Surrogate-model predictions

compound & method & remark & work of separation W$_{sep}$ [J m⁻²] \\
\hline
Pd(111) on top of ZnTiO$_3$(10$\bar{1}$4) & estimated r2SCAN+rVV10 & this method failed a lab check: a work of adhesion's change between two substrates & 1.22 \\